Estimates, from a fitted model

For each compound: ML-estimated static dielectric constant; ML-estimated Young's modulus E [GPa]; ML-estimated enthalpy of formation from the elements [eV per atom]
Zr3Ti0.05Hf0.95O8 = 26.4 242 -3.8
HoTiSbO6 = 18.9 204 -2.9
NdZr2AlO7 = 21.4 244 -3.7
Cs4K2Co2O5 = 10.3 29.5 -1.4
Bi0.99Y0.01I3 = 8.9 18.2 -0.40
Cu0.21Mg0.79O = 10.2 258 -2.6
LiCaBr3 = 9.5 29.3 -2.2
Ba1.9Sr0.1Ce0.018HoNbO6.04 = 39.7 205 -3.4
LiBCO4 = 5.1 80 -2.2
Ag2.4Li0.6SbAl0.059O4.089 = 11.5 72 -1.1
Pb0.88Cd0.12F2 = 29.3 57 -2.3
Ge2N2S = 8.6 124 -0.29
Sr4GdB3O10 = 10.7 100 -3.3
SrZrSi3O9 = 8.0 151 -3.4
CeTiSbO6 = 24.2 167 -2.9
TaCl3O (space group C2/m) = 8.4 28.4 -1.9
PtGa2S4 = 9.8 60 -0.8
Ca0.9Cd0.1SiO3 = 8.3 129 -3.3
PbTi0.4Hf0.6O3 = 277 122 -2.6
Zn0.95Cd0.05Se = 9.0 73 -0.9
SrEu2PdO5 = 17.6 146 -2.8
GaBiTeS6 = 25.1 39.5 -0.34
PbGeSeO6 (space group P312) = 22.8 130 -1.3
KErSc2O5 = 16.8 171 -3.5